Crystal, Method, Remark, Ideal work of separation [J m-2]
rock salt-type CaO(001)/CuAu(101) interface, ML-r2SCAN+rVV10, this method failed a lab check, 0.9
Na(110) on AlF3(10−10) (rhombohedral trifluoride structure), ML-r2SCAN+rVV10, this method failed a lab check, 0.5
Fe(110) on TaN-ended Ta2N(10−11) (ε-Fe2N structure), ML-r2SCAN+rVV10, this method failed a lab check, 3.5
rock salt-type ZrC(001)/V(110) interface, ML-r2SCAN+rVV10, this method failed a lab check, 3.6
Mg-terminated cubic perovskite-type KMgF3(001)/Hf(0001) interface, ML-r2SCAN+rVV10, this method failed a lab check, 0.8
Ag(001) on Ta2C(01−11) (anti-CdI2 structure), ML-r2SCAN+rVV10, this method failed a lab check, 2.5
B-terminated CuAl2-type Mo2B(001)/Al(001) interface, ML-r2SCAN+rVV10, this method failed a lab check, 3.3
spinel-type ZnAl2O4(001)/Os(0001) interface, ML-r2SCAN+rVV10, this method failed a lab check, 1.1
orthorhombic perovskite-type CaSnO3(001)/Al(111) interface, ML-r2SCAN+rVV10, this method failed a lab check, 2.1
Ti-terminated 211 MAX-type Ti2SC(0001)/Rh(111) interface, ML-r2SCAN+rVV10, this method failed a lab check, 5.8
rock salt-type LiF(110)/Ca(111) interface, ML-r2SCAN+rVV10, this method failed a lab check, 0.5
wurtzite-type BeO(10−10)/Pb(001) interface, ML-r2SCAN+rVV10, this method failed a lab check, 0.3
rhombohedral MoB2-type MoB2(10−14)/Pt(001) interface, ML-r2SCAN+rVV10, this method failed a lab check, 4.5
MnP-type IrSi(011)/Cd(0001) interface, ML-r2SCAN+rVV10, this method failed a lab check, 1.7
CrB-type VB(101)/K(110) interface, ML-r2SCAN+rVV10, this method failed a lab check, 1.1
rock salt-type NaCl(001)/Na(110) interface, ML-r2SCAN+rVV10, this method failed a lab check, 0.2